Approximate values from a learned model (not first-principles results):

Formula & Space group & System & Functional & Remark & Result \\
\hline
hexagonal Pt$_{3}$Ni$_{2}$Sr & P6/mmm & (21$\bar{3}$0) surface plane & ML-r²SCAN & - & E$_{vac}$ − E$_{F}$ 3.72 eV \\
tetragonal Pd$_{4}$KGe$_{2}$ & P4$_{2}$/mnm & - & ML-r²SCAN & - & shear modulus μ 36.1 GPa \\
K2HgPdBr6 & I4/mmm & - & ML-r2SCAN+rVV10 & - & hole effective mass 0.85 m0 \\
Si-Zr-O glass (cation ratio Si:Zr = 67:33) & - & - & ML-r2SCAN+rVV10 & a learned potential made the glass & dens. 3.14 g/cc \\
Nd6C3N10 & R-3m & - & ML-r²SCAN & - & shear modulus μ 37.7 GPa \\
orthorhombic SrN$_{2}$O$_{6}$ & Pmn2$_{1}$ & (110) surface plane & ML-r2SCAN+U+rVV10 & - & surface formation energy 0.36 J m⁻² \\
cubic Y$_{2}$RaO$_{4}$ & Fd$\bar{3}$m & - & ML-r²SCAN & - & clamped-ion dielectric permittivity ε(∞) 3.71 \\
Ba2MoO5 & C2/m & - & ML-r²SCAN & - & average electron effective mass 6.3 m0 \\
a-SiO$_{2}$/a-HfO$_{2}$ heterostructure with a ternary oxide interlayer of 50 cation% Eu and 50 cation% In at a cation sheet density of 3.6×10¹⁴ cm⁻² & - & - & ML-r²SCAN & a learned potential made the glass; this method failed a lab check; the HfO2 is largely crystalline & V$_{th}$ shift -0.300 V \\
glassy Fe-B-Ni (37 at.% B and 25 at.% Ni, balance Fe) & - & - & ML-r²SCAN & a learned potential made the glass & dens. 7.29 g/cc \\
tetragonal ZnCuPd$_{2}$ & P4/mmm & - & ML-PBEsol & - & bulk modulus K 177 GPa \\
tetragonal CdIn$_{4}$F$_{5}$ & I4/m & (100) surface plane & ML-r²SCAN & - & E$_{vac}$ − E$_{F}$ 3.88 eV \\
orthorhombic AlZn$_{2}$Sr$_{2}$ & Immm & - & ML-r²SCAN & - & plasma energy 4.04 eV \\
orthorhombic VCsTeO$_{6}$ & Ima2 & - & ML-r2SCAN+U & - & estimated energy gap 2.26 eV \\
AgMg2AlS4 & I-42m & Li on Mg's site & ML-r2SCAN with HSE06 band edges & further charges may be stable & acceptor level (-1/0) above E$_{v}$ 0.95 eV \\
tetragonal Ga$_{5}$AgSe$_{4}$Te$_{4}$ & P$\bar{4}$2m & - & ML-r²SCAN & - & electronic contribution to the dielectric constant from r2SCAN 8.4 \\
GaZr2Te4 & P2/m & (001) surface & an ML model of the study of adsorption in HSE06 (starting from r2SCAN's structures) & - & energy of hydrogen adsorption with the Heyd–Scuseria–Ernzerhof (HSE06) functional 0.70 eV \\
rhombohedral NiMn$_{2}$B$_{2}$O$_{6}$ & R$\bar{3}$ & T/K = 300 & ML-r2SCAN+U & - & isotope-pure lattice thermal conductivity (LTC) 5.5 W/mK \\
monolayer ZrS2 on Ag(100) & - & - & ML-r2SCAN+rVV10 with HSE06 band edges & this method failed a lab check & Schottky barrier to the conduction band 0.31 eV \\
amorphous In43Zn40Sn17 oxide & - & - & ML-r2SCAN+rVV10 & a learned potential made the glass & Young's modulus E 108 GPa \\
triclinic ReTa$_{5}$Cs$_{6}$OBr$_{2}$F$_{32}$ & P1 & (011) surface plane & ML-r2SCAN+rVV10 & - & surface formation energy 0.16 J m⁻² \\
orthorhombic In$_{7}$Al$_{21}$K$_{2}$As$_{29}$ & Pban & - & ML-r2SCAN+rVV10 & - & formation energy per atom -0.51 eV/atom \\
S-Ge-Ga glass (34 at.% Ge and 7 at.% Ga, balance S) & - & - & ML-HSE06 & a learned potential made the glass & estimated E$_{g}$ (without band tails) 2.63 eV \\
Ho3B7O14 & Cm & - & ML-r²SCAN & 4f levels left out & estimated energy gap 3.33 eV \\